Estimated by a model fitted to DFT

At the surrogate r2SCAN+rVV10 level, a film of Pm-3m NdCd(100) on P4/nmm ThOTe(001) (remark: this method failed a lab check: work of separation) shows a work per unit area to separate the interface into two free surfaces of 1.26 J m⁻². According to surrogate r2SCAN+rVV10, Be(0001) on Ta-ended TaN(10−11) (tungsten carbide structure) (remark: this method has passed no lab check, and failed one on pairs that react) has a reversible work per unit area to separate the interface into two free surfaces of 4 J m⁻². According to surrogate r2SCAN+rVV10, Pm-3m MgAu(100) on P21/c ZrO2(110) (remark: this method failed a lab check: work of separation) has a work per unit area to separate the interface into two free surfaces of 1.42 J m⁻². At the surrogate r2SCAN+rVV10 level, a film of I4/mmm Pt2Si(101) on Fm-3m Na2Te(110) (remark: this method failed a lab check: work of separation) shows a work per unit area to separate the interface into two free surfaces of 1.06 J m⁻². According to surrogate r2SCAN+rVV10, a film of Fm-3m ScSb(100) on I4/mcm Hf2Si(001) has a work per unit area to separate the interface into two free surfaces of 2.82 J m⁻². According to surrogate r2SCAN+rVV10, P63/mcm Y5Ge3(10-10) on Imma BaPbO3(100) (remark: this method failed a lab check: work of separation) has a work per unit area to separate the interface into two free surfaces of 5.78 J m⁻². At the surrogate r2SCAN+rVV10 level, P63/mcm Sc5Si3(0001) on F-43m GaAs(111)B (remark: this method failed a lab check: work of separation) shows a work per unit area to separate the interface into two free surfaces of 2.49 J m⁻². According to surrogate r2SCAN+rVV10, a film of P2_1/c Co2Al9(001) on Fm-3m LiH(100) (remark: this method failed a lab check: work of separation) has a work per unit area to separate the interface into two free surfaces of 1.18 J m⁻². According to surrogate r2SCAN+rVV10, Im-3m V(100) on Pnma Pt2Ge3(100) has a work per unit area to separate the interface into two free surfaces of 4.08 J m⁻². According to surrogate r2SCAN+rVV10, F-43m AlP(111)B on R-3m YOF(01-12) has a work per unit area to separate the interface into two free surfaces of 0.84 J m⁻². According to surrogate r2SCAN+rVV10, a film of Pm-3m CoGa(110) on Fd-3m Si(110) (remark: this method failed a lab check: work of separation) has a work per unit area to separate the interface into two free surfaces of 2.75 J m⁻². According to surrogate r2SCAN+rVV10, a film of C2/m Nb6C5(11-1) on Fm-3m Th(111) has a work per unit area to separate the interface into two free surfaces of 3.45 J m⁻².